Output of a DFT surrogate for materials that may not exist (not simulated directly).

Calculations on NbRuSb(110) (F-43m) deposited on antimony selenide (100) (Pnma) with ML-r2SCAN+rVV10 (remark: this method failed a lab check) yield a work of separation of 1.58 J/m². Calculations on In0.25Al0.75As/AlAs on InP(001) with ML-HSE06 + spin-orbit coupling (remark: this method failed a lab check) yield an electron barrier from the first layer into the second of -0.19 eV. With ML-HSE06, we obtain for thallium calcium magnesium chloride (Tl2CaMgCl6) (space group C2/m) an estimated band gap of 5.12 eV. With ML-r2SCAN+rVV10, we obtain for the (100) surface of HfNi4Zn (space group F-43m) a surface energy of 2.56 J/m2. With ML-r2SCAN, we obtain for Mg15CdC8 (space group F-43m) (at 300 K) an isotopically pure lattice thermal conductivity of 6.3 W/(m K). With ML-r2SCAN, we obtain for the In2AsP(110)/tantalum trialuminide interface an interface energy of 1.18 J/m². With ML-r2SCAN, we obtain for Al2O5Si (space group C2/c) (T = 300 K) an isotopically pure lattice thermal conductivity of 23.7 W/(m K). With ML-r2SCAN+U, we obtain for CuCrGeIr6 (space group P42nm) (remark: without LO-TO splitting) a highest zone-center phonon frequency of 266 cm-1. With ML-r2SCAN+rVV10, we obtain for the (100) surface plane of sodium tin sulfide (Na3Sn4S8) (space group C2/m) a surface energy of 0.35 J/m2. Calculations on largely disordered Au3Al on an a-Al2O3 substrate with ML-r2SCAN (remark: a learned potential made the glass; this method failed a lab check) yield an effective work function of 4.46 eV. With ML-r2SCAN with HSE06 band edges, we obtain for the germanium(111)/MgAu interface (remark: this method failed a lab check) an electron barrier of 0.64 eV. With ML-r2SCAN, we obtain for CaCo4Hf4RhSb6Ti (space group P3m1) a shear modulus of 63 GPa. Calculations on Na4Sr2SbTe2Br (space group P3m1) with ML-r2SCAN+rVV10 yield a bulk modulus of 25.7 GPa. Calculations on migration of the Y vacancy in Y-Al compound YAl (space group C2/m) (path: the easiest) with ML-r2SCAN on a learned potential's paths yield a migration barrier of 0.87 eV. Calculations on W0.67Si0.33Ox glass with ML-r2SCAN with HSE06's shift (remark: a learned potential made the glass; this method failed a lab check) yield an estimated Tauc gap of 4.15 eV. Calculations on SiTe6Zn4 (space group Cc) with ML-r2SCAN yield an electronic permittivity of 8.5.